Estimates for ideal, clean interfaces

* AsS2(100) [P21] covered by IrSi(101) [Pnma]: estimated r2SCAN+rVV10 (remark: this method failed a lab check: work of separation) work of separation (WoS) 1.55 J m-2
* F-43m InSb(100) on P42/mnm FeF2(110): estimated r2SCAN+rVV10 work of separation (WoS) 0.61 J m-2
* P63/mmc Nb2AlC(0001) on Im-3m Mo(100): estimated r2SCAN+rVV10 work of separation (WoS) 4.94 J m-2
* P63/mmc Mg(0001) on P63/mmc Os(10-11): estimated r2SCAN+rVV10 work of separation (WoS) 3.48 J m-2
* I4/m Ti5Se4(100) on Pm-3m RbAu(110): estimated r2SCAN+rVV10 (remark: this method failed a lab check: work of separation) work of separation (WoS) 0.61 J m-2
* Zn(0001) coating on bixbyite-type In2O3(110): estimated r2SCAN+rVV10 (remark: this method failed a lab check: a work of adhesion's change between two substrates) interfacial cleavage energy 1.24 J m-2
* ScGe(001) [Cmcm] covered by VTc(110) [Pm-3m]: estimated r2SCAN+rVV10 work of separation (WoS) 3.31 J m-2
* RbDyO2(10-11) [R-3m] covered by YbSi2(10-11) [P6/mmm]: estimated r2SCAN+rVV10 (remark: this method failed a lab check: work of separation) work of separation (WoS) 0.79 J m-2